Formula  Space group  Case  Method  Remark  Result
orthorhombic BiIn7O12 (bismuth indium oxide)  I2_12_12_1  Bi–In exchange defect, charge: 0  ML-r2SCAN  -  energy to exchange two nearby atoms 0.44 eV
amorphous 44.9La2O3·40.6SiO2·14.5ZrO2  -  -  ML-r2SCAN with HSE06's shift  a learned potential made the glass; this method failed a lab check  estimated Tauc gap 5.57 eV